non-crystalline As-Zn-Ge (30 at.% Zn and 22 at.% Ge, balance As)
functional: ML-r²SCAN with HSE06's shift
remark: a learned potential made the glass; this method failed a lab check
estimated optical band gap E<sub>g</sub> from the Tauc plot: 0.93 eV

amorphous Al60B40 oxynitride with 13% N
functional: ML-r²SCAN with HSE06's shift
remark: a learned potential made the glass; this method failed a lab check
estimated optical band gap E<sub>g</sub> from the Tauc plot: 5.81 eV

non-crystalline aluminum boron niobium oxide (B/(Al+B+Nb) = 0.21, Nb/(Al+B+Nb) = 0.18)
functional: ML-r²SCAN with HSE06's shift
remark: a learned potential made the glass; this method failed a lab check
estimated optical band gap E<sub>g</sub> from the Tauc plot: 4.45 eV

non-crystalline HfLaON (30.3 at.% Hf, 10.7 at.% La, 23.6 at.% O and 35.4 at.% N)
functional: ML-r²SCAN with HSE06's shift
remark: a learned potential made the glass; this method failed a lab check
estimated optical band gap E<sub>g</sub> from the Tauc plot: 3.02 eV

non-crystalline LaCaON (29.6 at.% La, 18.9 at.% Ca, 27.8 at.% O and 23.7 at.% N)
functional: ML-r²SCAN with HSE06's shift
remark: a learned potential made the glass; this method failed a lab check
estimated optical band gap E<sub>g</sub> from the Tauc plot: 2.56 eV

non-crystalline Te-Ge-Sb (24 at.% Ge and 23 at.% Sb, balance Te)
functional: ML-r²SCAN with HSE06's shift
remark: a learned potential made the glass; this method failed a lab check
estimated optical band gap E<sub>g</sub> from the Tauc plot: 0.51 eV

amorphous Hf74Co14Al12 oxide
functional: ML-r²SCAN with HSE06's shift
remark: a learned potential made the glass; this method failed a lab check
estimated optical band gap E<sub>g</sub> from the Tauc plot: 4.58 eV

amorphous Si65Zn28Ta7 oxide
functional: ML-r²SCAN with HSE06's shift
remark: a learned potential made the glass; this method failed a lab check
estimated optical band gap E<sub>g</sub> from the Tauc plot: 5.07 eV

non-crystalline SiYON (23.8 at.% Si, 17.3 at.% Y, 29.4 at.% O and 29.4 at.% N)
functional: ML-r²SCAN with HSE06's shift
remark: a learned potential made the glass; this method failed a lab check
estimated optical band gap E<sub>g</sub> from the Tauc plot: 4.35 eV

non-crystalline Te-Ge-Se-Bi (27 at.% Ge, 23 at.% Se and 14 at.% Bi, balance Te)
functional: ML-r²SCAN with HSE06's shift
remark: a learned potential made the glass; this method failed a lab check
estimated optical band gap E<sub>g</sub> from the Tauc plot: 0.79 eV

non-crystalline silicon barium oxide (Si<sub>0.87</sub>Ba<sub>0.13</sub>O<sub>1.87</sub>)
functional: ML-r²SCAN with HSE06's shift
remark: a learned potential made the glass; this method failed a lab check
estimated optical band gap E<sub>g</sub> from the Tauc plot: 6.64 eV

amorphous Au71Ba16B13 oxynitride with 5% N
functional: ML-r²SCAN with HSE06's shift
remark: a learned potential made the glass; this method failed a lab check
estimated optical band gap E<sub>g</sub> from the Tauc plot: 3.05 eV

non-crystalline Se-Te-As (34 at.% Te and 20 at.% As, balance Se)
functional: ML-r²SCAN with HSE06's shift
remark: a learned potential made the glass; this method failed a lab check
estimated optical band gap E<sub>g</sub> from the Tauc plot: 0.93 eV

non-crystalline silicon boron lead oxide (B/(Si+B+Pb) = 0.29, Pb/(Si+B+Pb) = 0.06)
functional: ML-r²SCAN with HSE06's shift
remark: a learned potential made the glass; this method failed a lab check
estimated optical band gap E<sub>g</sub> from the Tauc plot: 6.17 eV

non-crystalline Te-Ga-Se (15 at.% Ga and 4 at.% Se, balance Te)
functional: ML-r²SCAN with HSE06's shift
remark: a learned potential made the glass; this method failed a lab check
estimated optical band gap E<sub>g</sub> from the Tauc plot: 0.61 eV

non-crystalline HfBON (28.6 at.% Hf, 11.7 at.% B, 29.9 at.% O and 29.9 at.% N)
functional: ML-r²SCAN with HSE06's shift
remark: a learned potential made the glass; this method failed a lab check
estimated optical band gap E<sub>g</sub> from the Tauc plot: 3.47 eV

non-crystalline tantalum aluminum niobium silicon oxide (Al/(Ta+Al+Nb+Si) = 0.2, Nb/(Ta+Al+Nb+Si) = 0.13, Si/(Ta+Al+Nb+Si) = 0.05)
functional: ML-r²SCAN with HSE06's shift
remark: a learned potential made the glass; this method failed a lab check
estimated optical band gap E<sub>g</sub> from the Tauc plot: 4.56 eV

amorphous Ge17Sb14Te69
functional: ML-r²SCAN with HSE06's shift
remark: a learned potential made the glass; this method failed a lab check
estimated optical band gap E<sub>g</sub> from the Tauc plot: 0.55 eV

amorphous Zr45As29Se26
functional: ML-r²SCAN with HSE06's shift
remark: a learned potential made the glass; this method failed a lab check
estimated optical band gap E<sub>g</sub> from the Tauc plot: 2.29 eV

non-crystalline HfLaON (27.2 at.% Hf, 14.6 at.% La, 22.1 at.% O and 36.1 at.% N)
functional: ML-r²SCAN with HSE06's shift
remark: a learned potential made the glass; this method failed a lab check
estimated optical band gap E<sub>g</sub> from the Tauc plot: 2.96 eV

non-crystalline zirconium titanium bismuth oxide (Ti/(Zr+Ti+Bi) = 0.32, Bi/(Zr+Ti+Bi) = 0.11)
functional: ML-r²SCAN with HSE06's shift
remark: a learned potential made the glass; this method failed a lab check
estimated optical band gap E<sub>g</sub> from the Tauc plot: 4.12 eV

non-crystalline titanium tungsten silicon oxide (W/(Ti+W+Si) = 0.37, Si/(Ti+W+Si) = 0.1)
functional: ML-r²SCAN with HSE06's shift
remark: a learned potential made the glass; this method failed a lab check
estimated optical band gap E<sub>g</sub> from the Tauc plot: 4.07 eV

non-crystalline silicon niobium aluminum zirconium oxide (Nb/(Si+Nb+Al+Zr) = 0.27, Al/(Si+Nb+Al+Zr) = 0.23, Zr/(Si+Nb+Al+Zr) = 0.2)
functional: ML-r²SCAN with HSE06's shift
remark: a learned potential made the glass; this method failed a lab check
estimated optical band gap E<sub>g</sub> from the Tauc plot: 4.58 eV

non-crystalline tellurium niobium oxide (Te<sub>0.78</sub>Nb<sub>0.22</sub>O<sub>2.11</sub>)
functional: ML-r²SCAN with HSE06's shift
remark: a learned potential made the glass; this method failed a lab check
estimated optical band gap E<sub>g</sub> from the Tauc plot: 3.55 eV